Machine-learning estimates, not calculations

a B2 YbIn(111)/cubic TiW(111) [bcc (111)] stack was studied in ML-r²SCAN+rVV10, where its work of separation equals 2.8 J/m².

Within ML-r²SCAN+rVV10, a cubic RhSi(110)/marcasite-type NiSb2(101) stack is found to have a work of separation of 1.72 J/m².

Within ML-r²SCAN+rVV10, a hexagonal InGaO3(0001)/high-temperature BaGeO3(001) stack is found to have a work of separation of 1.22 J/m².

Within ML-r²SCAN+rVV10, a body-centered cubic Na(110)/orthorhombic V3B4(110) stack is found to have a work of separation of 1.48 J/m².

a tetragonal WB(001)/hexagonal Pt2Ge(10-10) stack was studied in ML-r²SCAN+rVV10, where its work of separation equals 3.58 J/m².

a cubic SrMg(110)/cubic TaN(100) stack was studied in ML-r²SCAN+rVV10, where its work of separation equals 1.53 J/m².

a tetragonal Y2BiO2(101)/hexagonal Ru(0001) stack was studied in ML-r²SCAN+rVV10, where its work of separation equals 1.93 J/m².

V(110) on Ti-ended Ti2AlN(0001) (211 MAX structure) was studied in ML-r²SCAN+rVV10 (remark: this method has passed no lab check, and failed one on pairs that react), where its work of separation equals 5.11 J/m².

Within ML-r²SCAN+rVV10, a FeB-type TiB(001)/face-centered cubic Ac(100) stack is found to have a work of separation of 2.32 J/m².

Within ML-r²SCAN+rVV10, Ni(111) on V2O5(001) (shcherbinaite structure) (remark: this method failed a lab check: a work of adhesion's change between two substrates) is found to have a work of separation of 1.29 J/m².

Within ML-r²SCAN+rVV10, a rutile-type RuO2(101)/hexagonal PtSb(10-10) stack is found to have a work of separation of 0.85 J/m².

Within ML-r²SCAN+rVV10, a hexagonal Ti(10-10)/β-BiF3(010) stack (remark: this method failed a lab check: work of separation) is found to have a work of separation of 3.11 J/m².

Pmmn RuB2(001) on P-3m1 CaCd2Sb2(01-11) was studied in ML-r²SCAN+rVV10 (remark: this method failed a lab check: work of separation), where its work of separation equals 2.09 J/m².

Within ML-r²SCAN+rVV10, a monoclinic Ni5Ge3(100)/cubic ZnS(110) stack (remark: this method failed a lab check: work of separation) is found to have a work of separation of 1.26 J/m².

a hexagonal ZrNi3(10-10)/trigonal Ag2BaS2(10-11) stack was studied in ML-r²SCAN+rVV10 (remark: this method failed a lab check: work of separation), where its work of separation equals 1.73 J/m².

a cubic CoSi2(111)/cubic TiRu(111) stack was studied in ML-r²SCAN+rVV10, where its work of separation equals 4.17 J/m².

a tetragonal WSi2(001)/C11b TaNi2(112) stack was studied in ML-r²SCAN+rVV10, where its work of separation equals 5.21 J/m².

a fcc Cu(100)/CdI2-type PdTe2(0001) stack was studied in ML-r²SCAN+rVV10, where its work of separation equals 1.76 J/m².

Within ML-r²SCAN+rVV10, a hexagonal Ti(0001)/hexagonal NbSe2(0001) stack is found to have a work of separation of 3.02 J/m².

Cmcm TiSi2(021) on P63/mmc Cr2AlC(0001) was studied in ML-r²SCAN+rVV10, where its work of separation equals 4.53 J/m².

Within ML-r²SCAN+rVV10, a tetragonal TiH2(112)/half-Heusler TmNiSb(110) stack (remark: this method failed a lab check: work of separation) is found to have a work of separation of 2.23 J/m².

an orthorhombic Cu2SnTe3(010)/C11b TaNi2(112) stack was studied in ML-r²SCAN+rVV10, where its work of separation equals 2.39 J/m².

Ce(111)/matlockite-type LaOBr(001) was studied in ML-r²SCAN+rVV10 (remark: this method failed a lab check: a work of adhesion's change between two substrates), where its work of separation equals 0.67 J/m².

Within ML-r²SCAN+rVV10, a hexagonal WC(11-20)/trigonal AlPO4(0001) stack (remark: this method failed a lab check: work of separation) is found to have a work of separation of 2.37 J/m².

Within ML-r²SCAN+rVV10, a cubic LaSe(100)/tetragonal CoPt(100) stack is found to have a work of separation of 2.68 J/m².

a tetragonal TiH2(101)/hexagonal Sc5Ge3(10-10) stack was studied in ML-r²SCAN+rVV10, where its work of separation equals 2.19 J/m².

a rhombohedral RbLuSe2(0001)/cubic SrZrO3(100) stack was studied in ML-r²SCAN+rVV10, where its work of separation equals 0.41 J/m².

a cubic BaO(100)/chalcopyrite-type CuPN2(101) stack was studied in ML-r²SCAN+rVV10, where its work of separation equals 1.64 J/m².

Al3Sc(111)/Ti-ended tetragonal perovskite-type PbTiO3(100) was studied in ML-r²SCAN+rVV10 (remark: this method failed a lab check: a work of adhesion's change between two substrates), where its work of separation equals 1.51 J/m².

a cubic Ca(111)/face-centered cubic Pt(100) stack was studied in ML-r²SCAN+rVV10, where its work of separation equals 4.08 J/m².

Pm-3m FeNi3(100) on I-42d CuInSe2(101) was studied in ML-r²SCAN+rVV10 (remark: this method failed a lab check: work of separation), where its work of separation equals 2.27 J/m².

Ama2 Sr2GeSe4(010) on Pm-3m CsAu(110) was studied in ML-r²SCAN+rVV10, where its work of separation equals 0.6 J/m².